Neural-network predictions for known or invented materials (not calculations)

rhombohedral MgCO3(10-14)/fcc Ni(100), lattice match 3
functional: ML-r2SCAN+rVV10
minimum atom–atom distance between film and substrate: 2.0 angstrom

loellingite FeAs2(010)/tetragonal CdSnAs2(110)
functional: ML-r2SCAN+rVV10
minimum atom–atom distance between film and substrate: 2.4 angstrom

Cmcm TaB(111) on C2/m Zn2V2O7(110)
functional: ML-r2SCAN+rVV10
minimum atom–atom distance between film and substrate: 1.8 angstrom

hexagonal PbI2(0001) [4H polytype]/cubic Ge(110), lattice match 4
functional: ML-r2SCAN+rVV10
minimum atom–atom distance between film and substrate: 3.6 angstrom